These calculated values have been blurred a little, so none is exact.

The approximate r²SCAN+rVV10 with HSE06 band edges prediction for the VBO (MoTe2 − TeO2) of a vertical TeO2/MoTe2 heterostructure of monolayers (remark: this method failed a lab check: barrier for holes) is 2.04 eV.
Approximate r2SCAN meta-GGA | Ta_{i} migration in monoclinic O2Zr (P21/c, 2+ charge state, unpaired electrons: 1) | activation barrier for 3D migration (upper bound) | about 3.60 eV
Going by approximate r²SCAN with HSE06 band edges, the Schottky barrier height for holes for crystalline MoTaC2 on an Al2O3 substrate (remark: a learned potential made the glass; doubtful) should be about 4.2 eV.
The approximate r²SCAN+rVV10 number for the interfacial work of separation of LiPd(0001) covered by LaCu2(0001) is about 2.6 J m-2.
The dopant energy at the interface relative to that in bulk Si0.75Ge0.25 that approximate r2SCAN meta-GGA assigns to Cl (interstitial) at the boundary between the Si0.75Ge0.25 layer and the underlying Si(001) (1.69×10¹⁴ atoms/cm²) (remark: the alloy is an ordered stand-in) is 0.04 eV.
Note on S on O's site next to interstitial Cu in monoclinic HfO2 (P21/c) (remark: S_O–Cu_i(+6) may not be converged; a level of S_O–Cu_i may be missing): charge-state transition level (+6/+4) under the CBM with approximate HSE06 hybrid DFT is 4.98 eV.
Note that the approximate HSE06 hybrid DFT energy difference ΔE when replacing N in the fourth GaN atomic layer, measured from the main interface site for P substituting for N at the AlN/GaN(0001) heterointerface (2.85×10¹⁴ atoms/cm²) is about 0.00 eV.
The approximate dielectric-dependent hybrid with spin–orbit coupling CBO (AgNbO3 − PbTiO3) for the interface of PbTiO3 with AgNbO3 (substrate: AgNbO3(001)) (remark: this method failed a lab check: barrier for electrons) is about -0.57 eV.
The value we adopt for the approximate r2SCAN meta-GGA band line-up shift (Si0.5Ge0.5 minus Ge) of O (interstitial) at the boundary between the Si0.5Ge0.5 layer and the underlying Ge(001) (0.78×10¹⁴ atoms/cm²) (remark: the alloy is an ordered stand-in) is 0.0 eV.
Note that the approximate r²SCAN (Ansatz, on a learned potential's structure, grain ang: 15, mesh ang: 32) segregation energy normalized by the number of defects for the O-doped Mo Σ3(111) GB (substitution at the open site, 2-fold cell) is about 0.01 eV.
